Machine-learning estimates for materials that may not exist

When HfMn2S6 (C2/m, No. 12) (calculated at 300 K) is calculated with ML-r²SCAN+rVV10, the heat-capacity-weighted phonon–phonon linewidth in per cent of frequency is 1.31.
When YRbPo2 (R-3m, No. 166) (calculated at 300 K) is calculated with ML-r2SCAN meta-GGA, the heat-capacity-weighted phonon–phonon linewidth in per cent of frequency is 1.69.
When TmKSiSe4 (Pmmn, No. 59) (calculated at 300 K) is calculated with ML-r²SCAN+rVV10, the heat-capacity-weighted phonon–phonon linewidth in per cent of frequency is 2.41.
When Pa2NiMg2O8 (C2/m, No. 12) (calculated at 300 K) is calculated with ML-r²SCAN+U, the heat-capacity-weighted phonon–phonon linewidth in per cent of frequency is 2.49.
When CdNa4P2 (R-3m, No. 166) (calculated at 300 K) is calculated with ML-r²SCAN+rVV10, the heat-capacity-weighted phonon–phonon linewidth in per cent of frequency is 3.55.
We ran ML-r2SCAN meta-GGA on RhRbF5 (Imma, No. 74) (calculated at 300 K) and found that its heat-capacity-weighted phonon–phonon linewidth in per cent of frequency is 7.84.
When Bi2InRbCs2 (Ibam, No. 72) (calculated at 300 K) is calculated with ML-r²SCAN+rVV10, the heat-capacity-weighted phonon–phonon linewidth in per cent of frequency is 3.41.
We ran ML-r2SCAN meta-GGA on TiNiLiO4 (Imma, No. 74) (calculated at 300 K) and found that its heat-capacity-weighted phonon–phonon linewidth in per cent of frequency is 2.97.
When Ca2Sc2B4O11 (C2/c, No. 15) (calculated at 300 K) is calculated with ML-r2SCAN meta-GGA, the heat-capacity-weighted phonon–phonon linewidth in per cent of frequency is 3.10.
We ran ML-r²SCAN+U on TiSnMnO6 (P1, No. 1) (calculated at 300 K) and found that its heat-capacity-weighted phonon–phonon linewidth in per cent of frequency is 1.49.
We ran ML-r2SCAN meta-GGA on BaGe6S8 (Imm2) (at 300 K) and found that its heat-capacity-weighted phonon–phonon linewidth in per cent of frequency is 2.62.
When ScLaNaSbO6 (Pc, No. 7) (calculated at 300 K) is calculated with ML-r2SCAN meta-GGA, the heat-capacity-weighted phonon–phonon linewidth in per cent of frequency is 2.74.
We ran ML-r2SCAN meta-GGA on magnesium orthovanadate (Mg3V2O8) (P2_1/c, No. 14) (calculated at 300 K) and found that its heat-capacity-weighted phonon–phonon linewidth in per cent of frequency is 1.48.
We ran ML-r2SCAN meta-GGA on Mg2GeZrO6 (P2_1/c, No. 14) (calculated at 300 K) and found that its heat-capacity-weighted phonon–phonon linewidth in per cent of frequency is 2.91.
We ran ML-r²SCAN+rVV10 on CaSr4Te5 (I4/mmm, No. 139) (calculated at 300 K) and found that its heat-capacity-weighted phonon–phonon linewidth in per cent of frequency is 0.98.
When PbNaP3O9 (P-1, No. 2) (calculated at 300 K) is calculated with ML-r2SCAN meta-GGA, the heat-capacity-weighted phonon–phonon linewidth in per cent of frequency is 4.48.
We ran ML-r2SCAN meta-GGA on Ta2Sr2Ba2O9 (R-3m, No. 166) (calculated at 300 K) and found that its heat-capacity-weighted phonon–phonon linewidth in per cent of frequency is 4.61.
When SrSbPO6 (P312, No. 149) (calculated at 300 K) is calculated with ML-r2SCAN meta-GGA, the heat-capacity-weighted phonon–phonon linewidth in per cent of frequency is 1.12.
We ran ML-r²SCAN+rVV10 on Ba3ScBiS6 (R-3c) (at 300 K) and found that its heat-capacity-weighted phonon–phonon linewidth in per cent of frequency is 2.84.
We ran ML-r²SCAN+rVV10 on Zn3AsP2S12 (C2/c, No. 15) (calculated at 300 K) and found that its heat-capacity-weighted phonon–phonon linewidth in per cent of frequency is 3.86.
We ran ML-r²SCAN+U on Fe6Cd6Sr6As2O27 (P2_1/c, No. 14) (calculated at 300 K) and found that its heat-capacity-weighted phonon–phonon linewidth in per cent of frequency is 4.65.
When NpNa2Te3 (Cm, No. 8) (calculated at 300 K) is calculated with ML-r2SCAN meta-GGA, the heat-capacity-weighted phonon–phonon linewidth in per cent of frequency is 3.48.
We ran ML-r²SCAN+U on HgLiPO4 (Cmcm, No. 63) (calculated at 300 K) and found that its heat-capacity-weighted phonon–phonon linewidth in per cent of frequency is 3.79.
When UBaP2S8 (P4_2/mbc, No. 135) (calculated at 300 K) is calculated with ML-r²SCAN+rVV10, the heat-capacity-weighted phonon–phonon linewidth in per cent of frequency is 2.03.
We ran ML-r2SCAN meta-GGA on BiAuS4 (P2/m, No. 10) (calculated at 300 K) and found that its heat-capacity-weighted phonon–phonon linewidth in per cent of frequency is 2.22.
When Hg2GeO4 (Fddd) (at 300 K) is calculated with ML-r²SCAN+rVV10, the heat-capacity-weighted phonon–phonon linewidth in per cent of frequency is 2.97.
We ran ML-r2SCAN meta-GGA on beryllium chloride (BeCl2) (Ibam, No. 72) (calculated at 300 K) and found that its heat-capacity-weighted phonon–phonon linewidth in per cent of frequency is 2.83.
We ran ML-r2SCAN meta-GGA on calcium metaantimonate (CaSb2O6) (P6_3/mcm, No. 193) (calculated at 300 K) and found that its heat-capacity-weighted phonon–phonon linewidth in per cent of frequency is 0.94.
We ran ML-r2SCAN meta-GGA on Sn2La3O8Cl (C2/c, No. 15) (calculated at 300 K) and found that its heat-capacity-weighted phonon–phonon linewidth in per cent of frequency is 3.30.
When MgCdSe2 (Pmn21) (at 300 K) is calculated with ML-r²SCAN+rVV10, the heat-capacity-weighted phonon–phonon linewidth in per cent of frequency is 1.32.
We ran ML-r²SCAN+rVV10 on MgCa2Sb2 (Cmc2_1, No. 36) (calculated at 300 K) and found that its heat-capacity-weighted phonon–phonon linewidth in per cent of frequency is 2.52.
We ran ML-r2SCAN meta-GGA on KThTi2C3O9 (R3m) (at 300 K) and found that its heat-capacity-weighted phonon–phonon linewidth in per cent of frequency is 5.44.